ZnIn2TeSe3 in P1, at 300 K / ML-r2SCAN / phonon thermal conductivity of the isotopically pure crystal: 4.7 W/m·K
Ag3NbSe4 in P-43m, at 300 K / ML-r²SCAN+rVV10 / phonon thermal conductivity of the isotopically pure crystal: 1.89 W/m·K
MgGa2Te4 in I-4, temperature: 300 / ML-r²SCAN+rVV10 / κ_L (avg., isotopically pure, 300 K, r2SCAN-BTE): 4.4 W/m·K
MgSnN2 in P-4m2, temperature: 300 / ML-r2SCAN / κ_L (avg., isotopically pure, 300 K, r2SCAN-BTE): 86 W/m·K
Mg6Al3Ag3Se4S8 in Cmmm, at 300 K / ML-r²SCAN+rVV10 / phonon thermal conductivity of the isotopically pure crystal: 1.18 W/m·K
Cu3Mg2TaO6 in R-3c / ML-r2SCAN / κ_L (avg., isotopically pure, 300 K, r2SCAN-BTE): 8.3 W/m·K
ZrRuPo in F-43m, temperature: 300 / ML-r2SCAN / κ_L (avg., isotopically pure, 300 K, r2SCAN-BTE): 14.3 W/m·K
C17H12I2N2O2 in C2 / ML-r²SCAN+rVV10 / κ_L (avg., isotopically pure, 300 K, r2SCAN-BTE): 1.35 W/m·K
Cs2B12H12 in Fm-3, at 300 K / ML-r2SCAN / phonon thermal conductivity of the isotopically pure crystal: 1.04 W/m·K
LiGd2AgCd8S12 in P1 / ML-r2SCAN / κ_L (avg., isotopically pure, 300 K, r2SCAN-BTE): 1.18 W/m·K
Ga15BiTe8Se8O24 in I-4, temperature: 300 / ML-r²SCAN+rVV10 / κ_L (avg., isotopically pure, 300 K, r2SCAN-BTE): 2.09 W/m·K
AlPbAuS5 in C222_1, temperature: 300 / ML-r2SCAN / κ_L (avg., isotopically pure, 300 K, r2SCAN-BTE): 1.04 W/m·K
Y2S3 in C2/c, at 300 K / ML-r2SCAN / phonon thermal conductivity of the isotopically pure crystal: 3.9 W/m·K
Ag4(SeO4)I2 in Pna21, temperature: 300 / ML-r2SCAN / κ_L (avg., isotopically pure, 300 K, r2SCAN-BTE): 0.301 W/m·K
RbThS4 in C2/c / ML-r2SCAN / κ_L (avg., isotopically pure, 300 K, r2SCAN-BTE): 1.55 W/m·K
Si3GeMo2O14 in Cccm / ML-r2SCAN / κ_L (avg., isotopically pure, 300 K, r2SCAN-BTE): 8.4 W/m·K